Surrogate-model predictions

With estimated HSE06 hybrid DFT, we obtain for the Cl-Sn pair (Cl_{O}–Sn_{Ge}) in α-quartz GeO2 (#152) a binding energy of the complex for Fermi level at the conduction band minimum (energy cost of separating the pair) of 0.51 eV.

With ML-HSE06 hybrid DFT, we obtain for the Al-Nb pair (Al_{Ga}–Nb_{Zn}) in monoclinic ZnGaInO4 (#10) (ordered arrangement of the alloy atoms) a binding energy of the complex for Al_{Ga}[0] + Nb_{Zn}[2+] ⇌ (Al_{Ga}-Nb_{Zn})[2+] (energy cost of separating the pair) of 0.04 eV.

Calculations on the Mo-Sn pair (Mo_{Ga}–Sn_{Ga}) in beta-Ga2O3 with estimated HSE06 hybrid DFT (remark: shallow levels aren't counted) yield a (2+/+) double donor level above the valence band of 2.8 eV.

With ML-estimated HSE06 hybrid DFT, we obtain for the Ag-As pair (Ag_{Ga}–As_{N}) in wurtzite GaN (#186) (remark: shallow levels aren't counted) a (4+/3+) transition level above the valence band of 0.05 eV.